The ML-estimated lattice thermal conductivity associated with TeFeAs2 is 5.4 W/(m K).